These calculated values have been blurred a little, so none is exact.

Modelling Se substituting for Si in the film (site 1, 2 Ti and 2 Si neighbors) of the amorphous Ti₀.₅₀Si₀.₅₀/Si contact (wide sample 9) with approximate HSE06 (VASP, unrelaxed), one finds that the ΔE_seg (bulk reference) is -1.95 eV.
In approximate r2SCAN (Ansatz, unrelaxed), the ΔE_seg (bulk reference) associated with a-Ti₀.₅₀Si₀.₅₀/Si interface model 23 with B_Si in plane 3 (site 1, 4 Si in the first shell) is about -0.58 eV.
Within the approximate r2SCAN (VASP, relaxed) approximation, the ΔE_seg (bulk reference) for substitutional Se on Si site 1 (3 Ti, 2 Ge and 1 Si neighbors) in plane 1 of the amorphous Ti₀.₅₀(Si,Ge)0.50/Si₀.₅Ge₀.₅ interface (sample 2) takes the value -2.09 eV.
In approximate r2SCAN (Ansatz, unrelaxed, k points: 4), the ΔE_seg (bulk reference) associated with Si₀.₅Ge₀.₅ contacted by an amorphous Ti₀.₅₀(Si,Ge)0.50 film containing gallium on germanium site 3 (adjacent to 4 Ti, 2 Ge and 1 Si, sample 4) is -0.38 eV.
This section concerns the a-Ti₀.₅₀(Si,Ge)0.50/Si₀.₅Ge₀.₅ interface with S replacing Si in the amorphous film (site 1, neighboring 3 Ge and 1 Si, wide sample 6), whose ΔE_seg (bulk reference) in approximate HSE06 with spin–orbit coupling is -2.23 eV.
Within approximate r2SCAN (VASP, relaxed), the ΔE_seg (bulk reference) for wide model 9 of the a-Ti₀.₅₀Si₀.₅₀/Si interface with S_Si in plane 4 (site 8, 4 Si in the first shell) comes to -0.38 eV.
Checked the approximate r2SCAN (VASP, relaxed) ΔE_seg (bulk reference) for the C impurity occupying Ge site 3 in the amorphous Ni₀.₅₀Ge₀.₅₀ contact film on Ge (sample 1, neighbouring atoms: 1 Ni and 3 Ge) and got -0.72 eV.
For Al for Si in plane 1 (site 3, with 1 Ti and 3 Si as neighbours) at a contact of amorphous Ti0.33Si0.67 on Si, sample 4, the ΔE_seg (bulk reference) expected from approximate HSE06 with spin–orbit coupling is -1.2 eV.
As for P substituting for Ge in the amorphous Ti₀.₆₂(Si,Ge)0.38 contact film on Si₀.₅Ge₀.₅ (site 9, 9 Ti neighbors, sample 1), the ΔE_seg (bulk reference) with approximate HSE06 with spin–orbit coupling comes out at -1.7 eV.
The approximate HSE06 (VASP, unrelaxed, k points: 2, spin orbit: False) number for the ΔE_seg (bulk reference) of a-Ti₀.₅₀Si₀.₅₀/Si interface model 11 with In_Si in plane 3 (site 1, 4 Si in the first shell) is -1.0 eV.
For B substituting for Si in atomic layer 2 of the interface between amorphous Ti₀.₅₀Si₀.₅₀ and Si (site 2, coordinated by 1 Ti and 3 Si, sample 16), the approximate r2SCAN (VASP, relaxed, k points: 4) ΔE_seg (bulk reference) is about -0.43 eV.
In the approximate HSE06 with spin–orbit coupling description of a-Pt₀.₅₀Si₀.₅₀/Si interface model 1 with Se_Si in plane 1 (site 1, 4 Si in the first shell), the ΔE_seg (bulk reference) is about -1.6 eV.
[approximate HSE06 with spin–orbit coupling] The ΔE_seg (bulk reference) for As for Ge in plane 3 (site 2, with 3 Ge and 1 Si as neighbours) at a contact of amorphous Ni0.50(Si,Ge)0.50 on Si0.5Ge0.5, sample 3 is -0.86 eV.
In this work, the ΔE_seg (bulk reference) for the Al impurity occupying Si site 7 in the amorphous Ti₀.₅₀Si₀.₅₀ contact film on Si (sample 1, neighbouring atoms: 6 Ti and 2 Si) at the approximate r2SCAN (VASP, relaxed) level is about -0.84 eV.
